# Machine-learning estimates for known or invented materials (not simulated directly)

ML-DFT-r2SCAN run on CdZnGe2N4 (space group I-4, #82), neutral nitrogen vacancy (VN), N-rich chemical potentials finished: defect formation energy = 2.09 eV
ML-DFT-r2SCAN run on LaW4Mo2N9 (space group Amm2) finished: bulk elastic modulus = 226 GPa